These calculated values have been blurred a little, so none is exact

At the approximate HSE06 level, Li on Ga's site next to interstitial F in wurtzite GaN (space group P63mc) (remark: Li_Ga–F_i(+1) can rearrange into a lower defect; Li_Ga–F_i(0) can rearrange into a lower defect; Li_Ga–F_i can rearrange into a lower defect) shows a +1/0 level relative to the VBM of 0.16 eV.